Within ML-PBE0, AcPbSbO6 [P2/m] (remark: without LO-TO splitting) is found to have a highest Γ-point phonon frequency of 661 cm⁻¹. Br1 O2 Sb1 Sr1 [Cmcm] was studied in ML-DFT-r2SCAN, where its incompressibility equals 49 GPa.